These calculated values have been blurred a little, so none is exact.

Density functional theory with approximate HSE06 + spin-orbit coupling puts the change in electron barrier height (ΔΦ_B,n) for Al at film void site 1 (neighbors Ti ×1, Ge ×2, Si ×1) in a-Ti0.50(Si,Ge)0.50/Si0.5Ge0.5 contact stack sample #11 at about 0.02 eV.
As for interstitial In in the amorphous film of an a-Mo0.33Si0.67/Si contact (site 2, 1 Mo and 7 Si neighbors, sample 3), the change in electron barrier height (ΔΦ_B,n) with approximate r2SCAN (VASP, relaxed, k points: 4, spin orbit: False) comes out at about -0.1 eV.
Evaluating the change in electron barrier height (ΔΦ_B,n) for the As-doped a-Ti0.50Ge0.50/Ge contact (sample 1, dopant on Ge site 2 in plane 2, with 4 Ge neighbors) with approximate HSE06 (VASP, unrelaxed) gives -0.46 eV.
When the B dopant in a void of the amorphous Ti0.50(Si,Ge)0.50 contact layer on Si0.5Ge0.5 (sample 3, site 2, no neighboring atoms) is treated with approximate r2SCAN (Ansatz, unrelaxed), the change in electron barrier height (ΔΦ_B,n) is about 0.0 eV.
Turning to the B-doped a-Ti0.50Si0.50/Si contact (sample 10, dopant on Si site 2 in plane 2, with 4 Si neighbors), the approximate r2SCAN (Ansatz, unrelaxed, k points: 4) change in electron barrier height (ΔΦ_B,n) amounts to about 0.3 eV.
